Output of a DFT surrogate for materials that may not exist (not simulated directly):

compound; theory; specific interface energy γi [J m⁻²]
YPt₂ on top of 3C-SiC(001); ML-r2SCAN; 1.11
ZrIr₃ on top of Si(111), with segregated Te; ML-r2SCAN; 0.04
Na on top of ZnO(0001); ML-r2SCAN; -0.42
RhBi on top of 3C-SiC(001); ML-r2SCAN; 1.03
ScSn₂ on top of Si(001); ML-r2SCAN; 0.58
MoPt₂Si₃ on top of GaAs(110); ML-r2SCAN; 0.90
HfB₂ on top of GaN(101̄0); ML-r2SCAN; 1.57
MgIr2 on Ga2AsSb(110); ML-r2SCAN; 0.45
ZrOs₂ on top of InGaP₂(001); ML-r2SCAN; 0.12
Zr₅Si₃ on top of H-terminated diamond(110); ML-r2SCAN; 1.02
NbRh on top of SiGe(001); ML-r2SCAN; -0.10
NbCrN on top of SiGe(110); ML-r2SCAN; 0.62
TiAl on top of AlGaSb₂(001); ML-r2SCAN; 0.80
Nb₃Au on top of Ga₂AsSb(110); ML-r2SCAN; 0.61
Ti₃AlC₂ on top of β-Ga₂O₃(100); ML-r2SCAN; -3.65
ZrB2 on Si(111), with segregated Ge; ML-r2SCAN; 1.62
La₂Sb on top of Si(111), with segregated In; ML-r2SCAN; -0.20
HfGa₃ on top of InGaP₂(001); ML-r2SCAN; 0.62
ZrNi₃ on top of 3C-SiC(001); ML-r2SCAN; 1.44
ErGa3 on AlP(001); ML-r2SCAN; 0.34
Ni2Ge on AlGaSb2(001); ML-r2SCAN; 0.79
NbRh on top of ZnS(001); ML-r2SCAN; 0.65
RuGa on Cd2SeTe(110); ML-r2SCAN; 0.84
V2AlC on 6H-SiC(000-1); ML-r2SCAN; 0.42